Within ML-DFT (r2SCAN), NaBa3Ru2O9 (sodium barium ruthenium oxide) (No. 229) is found to have an estimated electronic band gap of 0.00 eV.
Ag on Sr's site in SrScIO6 (P-31c) was studied in ML-r2SCAN with HSE06 band edges (remark: further charges may be stable), where its trap level Et − Ev (0/+) equals 1.04 eV.